Machine-learning estimates, not calculations

{"formula": "SiC", "sg": "F-43m", "case": "Hf migration by the vacancy mechanism, 3C, on Si's site, paired with a vacancy of Si, charge +4", "xc": "ML-r2SCAN", "hopping barrier for long-range diffusion [eV]": 5.09}